Surrogate-model predictions for possibly hypothetical materials (not simulated directly):

Crystal & Space group & System & Theory & Result \\
\hline
tetragonal Ga & I4/mmm, tetragonal & dilute W solute & ML-r²SCAN & heat of solution from its element 1.71 eV \\
silver containing dissolved oxygen at 800 kelvin & - & - & ML-r²SCAN & free energy of segregation to grain boundaries -0.33 eV \\